Values estimated by a neural network for possibly hypothetical materials (not calculations):

[ML-DFT (r2SCAN)] Ga2(CrO4)3 (R-3): static dielectric constant = 8.2
[ML-RPBE] IrZn2Sb (P41212), (101) surface: H adsorption energy (RPBE) = -0.35 eV
[ML-r2SCAN on a learned potential's paths] Ca2TaHgO4 (P4/mmm), O migration by the interstitial mechanism, charge: -2, path: the easiest: migration barrier = 0.68 eV
[ML-G0W0 with spin-orbit coupling] NbTeSeCl2 (P-1): estimated bandgap energy = 1.80 eV